Output of a DFT surrogate:

* CdCsCl$_3$ (Pnma, orthorhombic), point defect O$_\text{Cl}$: ML-r²SCAN+rVV10 with HSE06 band edges (remark: further charges may be stable) transition level above valence band (+1/0) 1.4 eV
* BaNaAs (P$\bar{6}$m2, hexagonal), point defect O$_\text{As}$: ML-HSE06 (remark: further charges may be stable) transition level above valence band (+1/0) 1.1 eV
* ZrBa$_2$O$_4$ (I4/mmm, tetragonal), point defect Zr$_\text{Ba}$: ML-HSE06 (remark: further charges may be stable) transition level above valence band (+1/0) 4.5 eV
* SiSn$_2$C$_3$ (P6cc, hexagonal), point defect Al$_\text{C}$: ML-r²SCAN with HSE06 band edges (remark: further charges may be stable) transition level above valence band (+1/0) 1.0 eV
* Be$_2$PN$_3$ (Pnma, orthorhombic), point defect N$_\text{i}$: ML-HSE06 (remark: further charges may be stable) transition level above valence band (+1/0) 2.0 eV
* BaY2Si2O7F2 (P-1), Zr on Y's site: ML-r²SCAN with HSE06 band edges (remark: further charges may be stable) transition level above valence band (+1/0) 5.1 eV
* TmNaO$_2$ (R$\bar{3}$m, rhombohedral), point defect F$_\text{O}$: ML-HSE06 (remark: further charges may be stable; 4f levels left out) transition level above valence band (+1/0) 5.7 eV
* Nb$_3$KO$_8$ (Cmcm, orthorhombic), point defect F$_\text{O}$: ML-r²SCAN with HSE06 band edges (remark: further charges may be stable) transition level above valence band (+1/0) 3.8 eV
* Cs$_3$BN$_2$ (P2$_1$/c, monoclinic), point defect B$_\text{N}$: ML-r²SCAN with HSE06 band edges (remark: further charges may be stable) transition level above valence band (+1/0) 0.9 eV
* HgMgTe$_2$ (I$\bar{4}$2d, tetragonal), point defect Te$_\text{Hg}$: ML-r²SCAN+rVV10 with HSE06 band edges (remark: further charges may be stable) transition level above valence band (+1/0) 0.5 eV
* PtZnI$_6$ (R$\bar{3}$, rhombohedral), point defect V$_\text{I}$: ML-HSE06 (remark: further charges may be stable) transition level above valence band (+1/0) 0.6 eV
* BaGeN$_2$ (Cmce, orthorhombic), point defect S$_\text{N}$: ML-HSE06 (remark: further charges may be stable) transition level above valence band (+1/0) 2.7 eV
* CaSnB$_2$O$_6$ (R$\bar{3}$, rhombohedral), point defect N$_\text{O}$: ML-r²SCAN with HSE06 band edges (remark: further charges may be stable) transition level above valence band (+1/0) 1.6 eV
* Ga$_4$CaO$_7$ (C2/c, monoclinic), point defect Er$_\text{Ca}$: ML-r²SCAN with HSE06 band edges (remark: further charges may be stable; 4f levels left out) transition level above valence band (+1/0) 4.5 eV
* MgCu$_2$SiTe$_4$ (I$\bar{4}$2m, tetragonal), point defect P$_\text{Si}$: ML-r²SCAN+rVV10 with HSE06 band edges (remark: further charges may be stable) transition level above valence band (+1/0) 0.6 eV
* Li$_8$SbNb$_7$O$_{24}$ (R3, rhombohedral), point defect V$_\text{O}$: ML-HSE06 (remark: further charges may be stable) transition level above valence band (+1/0) 4.2 eV
* V$_2$ZrO$_7$ (Pa$\bar{3}$, cubic), point defect Cl$_\text{O}$: ML-HSE06 (remark: further charges may be stable) transition level above valence band (+1/0) 2.9 eV
* RuFeZrSi (F$\bar{4}$3m, cubic), point defect H$_\text{i}$: ML-r²SCAN with HSE06 band edges (remark: further charges may be stable) transition level above valence band (+1/0) 1.2 eV
* Zn$_2$HgS$_3$ (Fdd2, orthorhombic), point defect Ti$_\text{Zn}$: ML-r²SCAN with HSE06 band edges (remark: further charges may be stable) transition level above valence band (+1/0) 1.9 eV
* Sb$_2$Se$_2$S (C2/m, monoclinic), point defect Se$_\text{Sb}$: ML-r²SCAN+rVV10 with HSE06 band edges (remark: further charges may be stable) transition level above valence band (+1/0) 0.5 eV
* CdZn$_3$S$_4$ (P$\bar{4}$3m, cubic), point defect Li$_\text{Zn}$: ML-r²SCAN+rVV10 with HSE06 band edges (remark: further charges may be stable) transition level above valence band (+1/0) 0.2 eV
* ZnAl$_2$CaGe$_8$N$_{14}$ (P3m1, trigonal), point defect V$_\text{Ge}$: ML-r²SCAN with HSE06 band edges (remark: further charges may be stable) transition level above valence band (+1/0) 1.2 eV
* Sr$_3$InGa$_3$O$_{14}$As$_2$ (P321, trigonal), vanadium substituting for strontium: ML-r²SCAN with HSE06 band edges (remark: further charges may be stable) transition level above valence band (+1/0) 3.2 eV
* Cs2SnTe2Se (C2/m), F on Te's site: ML-HSE06 (remark: further charges may be stable) transition level above valence band (+1/0) 1.2 eV